Estimated by a model fitted to DFT

orthorhombic ScSi(001) with a cubic SmRh(100) overlayer was studied in estimated r2SCAN+rVV10, where its interfacial work of separation equals 3.61 J m⁻².

P6/mmm ZrB2(10-11) on I-4 Ni3P(101) was studied in estimated r2SCAN+rVV10, where its interfacial work of separation equals 3.84 J m⁻².